# Properties predicted by machine learning for possibly hypothetical materials (not first-principles results)

1. BaMg₃C₄O₁₂ (R32, no. 155): ML-r²SCAN+U shifted to the HSE06 gap direct absorption at 589 nm 0.0 per μm